Machine-learning estimates, not calculations

We ran ML-estimated HSE06 on a pair made of an As-on-O substitution and a Ti-on-Hf substitution in monoclinic HfO2 (remark: shallow levels aren't counted) and found that its transition level above valence band (-2/-3) is 5.67 eV. We ran ML-estimated HSE06 on interstitial Mn next to interstitial vanadium (V, which isn't a vacancy) in diamond cubic Si in Fd-3m (remark: shallow levels aren't counted) and found that its transition level above valence band (+2/+1) is 0.49 eV. When a pair made of an In-on-Al substitution and a S-on-O substitution in alpha-Al2O3 is calculated with ML-estimated HSE06 (remark: shallow levels aren't counted), the transition level above valence band (0/-2) is 7.47 eV. When a pair made of a Lu-on-Y substitution and a Sc-on-Y substitution in cubic Y2O3 in Ia-3 is calculated with ML-HSE06 (remark: shallow levels aren't counted), the transition level above valence band (+1/0) is 0.56 eV. We ran estimated HSE06 on a pair made of a Cd-on-Zr substitution and an I-on-O substitution in monoclinic ZrO2 in P21/c (remark: shallow levels aren't counted) and found that its transition level above valence band (+4/+3) is 0.2 eV. We ran surrogate HSE06 on a pair made of a Mg-on-B substitution and the B vacancy in hexagonal BN (remark: shallow levels aren't counted) and found that its transition level above valence band (0/-1) is 2.28 eV. When a pair made of a Na-on-Ga substitution and a Mn interstitial defect in zinc-blende GaAs in F-43m is calculated with surrogate HSE06 (remark: shallow levels aren't counted), the transition level above valence band (0/-1) is 0.99 eV. We ran ML-HSE06 on a pair made of a Re-on-Mo substitution and a Sn-on-Mo substitution in molybdenite (MoS2) in P63/mmc (remark: shallow levels aren't counted) and found that its transition level above valence band (0/-1) is 0.25 eV. We ran estimated HSE06 on a pair made of a Cu-on-Ge substitution and a N interstitial defect in α-quartz GeO2 in P3121 (remark: shallow levels aren't counted) and found that its transition level above valence band (+2/+1) is 0.75 eV. When a pair made of a Na-on-Zr substitution and a Re-on-Zr substitution in ordered Hf0.5Zr0.5O2 in Pc (atomically ordered alloy) is calculated with ML-predicted HSE06 (remark: shallow levels aren't counted), the transition level above valence band (-4/-5) is 5.31 eV. We ran ML-estimated HSE06 on a pair made of a Ni-on-Ca substitution and an O-on-F substitution in cubic CaF2 (remark: shallow levels aren't counted) and found that its transition level above valence band (-2/-3) is 8.21 eV. When Mo on Ti's site next to interstitial Cu in tetragonal SrTiO3 in I4/mcm is calculated with ML-HSE06 (remark: shallow levels aren't counted), the transition level above valence band (+4/+3) is 1.41 eV. When a pair made of an Y-on-Si substitution and a Be interstitial defect in α-quartz SiO2 in P3221 is calculated with surrogate HSE06 (remark: shallow levels aren't counted), the transition level above valence band (+1/-1) is 6.23 eV. We ran ML-predicted HSE06 on a pair made of a Cu-on-C substitution and the Si vacancy in zinc-blende SiC (remark: shallow levels aren't counted) and found that its transition level above valence band (0/-1) is 1.04 eV. When a pair made of a S-on-O substitution and the In vacancy in bixbyite In2O3 in Ia-3 is calculated with estimated HSE06 (remark: shallow levels aren't counted), the transition level above valence band (+2/+1) is 1.9 eV. When Cd on Zn's site next to Fe on Ga's site in InGaZnO4 in P2/m (an ordered alloy) is calculated with estimated HSE06 (remark: shallow levels aren't counted), the transition level above valence band (0/-1) is 2.75 eV.